ML-HSE06 + SOC gives the InN–Ga0.4375Al0.5625N heterointerface, coherently strained to (10−10)-oriented GaN (remark: this method failed a lab check) a conduction band offset of Al0.5625Ga0.4375N with respect to InN of 1.70 eV.

ML-r2SCAN predicts that BaMnSc2S5 (Cmcm, no. 63) has an electronic part of the relative permittivity (εel) of 6.62.

ML-r2SCAN gives Sr2NbMoO6 (P21/c, no. 14) an E_form of -2.95 eV/atom.

ML-HSE06 gives Zn8O7S (P-42m) an estimated E_gap of 2.34 eV.